{"compound": "non-crystalline Al25.3Hf14.2Sc3.4O28.6N28.6", "method": "ML-r²SCAN+rVV10", "remark": "a learned potential made the glass", "tensile modulus [GPa]": 171}
{"compound": "amorphous Al52Hf38Si10 oxide", "method": "ML-r²SCAN+rVV10", "remark": "a learned potential made the glass", "tensile modulus [GPa]": 143}
{"compound": "non-crystalline Ge26.1Na25.1O17.1N31.7", "method": "ML-r²SCAN+rVV10", "remark": "a learned potential made the glass", "tensile modulus [GPa]": 71}
{"compound": "amorphous Si70B27Ta3 oxynitride with 16% N", "method": "ML-r²SCAN+rVV10", "remark": "a learned potential made the glass", "tensile modulus [GPa]": 70}
{"compound": "non-crystalline Si23.4La6.5Zr4.5O65.6", "method": "ML-r²SCAN+rVV10", "remark": "a learned potential made the glass", "tensile modulus [GPa]": 72}
{"compound": "non-crystalline silver-phosphorus-selenium (60 at.% Ag, 17 at.% P and 23 at.% Se)", "method": "ML-r²SCAN+rVV10", "remark": "a learned potential made the glass", "tensile modulus [GPa]": 42.8}
{"compound": "non-crystalline Si19.1La16.22Ge0.72O63.96", "method": "ML-r²SCAN+rVV10", "remark": "a learned potential made the glass", "tensile modulus [GPa]": 75}
{"compound": "non-crystalline molybdenum-niobium-nitrogen (58 at.% Mo, 20 at.% Nb and 22 at.% N, mass density 2.555 g cm⁻³)", "method": "ML-r²SCAN+rVV10", "remark": "a learned potential made the glass", "tensile modulus [GPa]": 233}